Surrogate-model predictions

Cu6Sn5(100) grown on Au(111) | ML-r2SCAN+rVV10 | work of separation 2.02 J m-2
ScGe(010) grown on MoN(10-11) | ML-r2SCAN+rVV10 | work of separation 2.61 J m-2
CaHI(001) grown on La2O2Se(01-11) | ML-r2SCAN+rVV10 | work of separation 0.3 J m-2
MgO(100) grown on Cu2CdSiTe4(110) | ML-r2SCAN+rVV10 | work of separation 0.41 J m-2
HgF2(111) grown on Na2S(111) | ML-r2SCAN+rVV10 | work of separation 0.78 J m-2
ZrTe2(0001) grown on FeCo(110) | ML-r2SCAN+rVV10 | work of separation 1.28 J m-2
hexagonal CdSe(10-10) grown on Mg3BN3(10-12) | ML-r2SCAN+rVV10 | work of separation 0.94 J m-2
Pt3Te4(0001) grown on Ti3AlN(110) | ML-r2SCAN+rVV10 | work of separation 2.54 J m-2
TmMg(100) grown on Cr(111) | ML-r2SCAN+rVV10 | work of separation 2.95 J m-2
Fm-3m CaO(100) on Pca21 CoAsS(100) | ML-r2SCAN+rVV10 | work of separation 0.56 J m-2
TaRu(101) grown on SnO2(100) | ML-r2SCAN+rVV10 (remark: this method failed a lab check: work of separation) | work of separation 3.39 J m-2
LaPd3(111) grown on Hf2Ge(112) | ML-r2SCAN+rVV10 | work of separation 3.27 J m-2
Nb2AlC(0001) grown on Na3Sb(10-10) | ML-r2SCAN+rVV10 (remark: this method failed a lab check: work of separation) | work of separation 1.28 J m-2
La2Si2O7(011) grown on SmSF(001) | ML-r2SCAN+rVV10 | work of separation 0.6 J m-2
Fd-3m LiZn(100) on Pm-3m HoTl(100) | ML-r2SCAN+rVV10 | work of separation 1.87 J m-2
NbSi2(10-11) grown on PdTe(10-11) | ML-r2SCAN+rVV10 | work of separation 2.27 J m-2
Ru5Si3(110) grown on LaZn5(10-10) | ML-r2SCAN+rVV10 | work of separation 3.61 J m-2
Pm-3m TiIr3(111) on Fm-3m Na2S(111) | ML-r2SCAN+rVV10 (remark: this method failed a lab check: work of separation) | work of separation 0.59 J m-2
MgAu(111) grown on PbI2(0001) | ML-r2SCAN+rVV10 (remark: this method failed a lab check: work of separation) | work of separation 0.35 J m-2
NiAs(10-10) grown on RbCaF3(110) | ML-r2SCAN+rVV10 (remark: this method failed a lab check: work of separation) | work of separation 0.37 J m-2
Pnma Co2Si(101) on Cmcm TaB(111) | ML-r2SCAN+rVV10 | work of separation 5.46 J m-2
CoGa(110) grown on As2Te3(100) | ML-r2SCAN+rVV10 (remark: this method failed a lab check: work of separation) | work of separation 0.8 J m-2
CoPt(101) grown on Sr2Si(100) | ML-r2SCAN+rVV10 (remark: this method failed a lab check: work of separation) | work of separation 1.54 J m-2
I-42d CuInSe2(110) on Pnma LaInO3(100) | ML-r2SCAN+rVV10 | work of separation 1.06 J m-2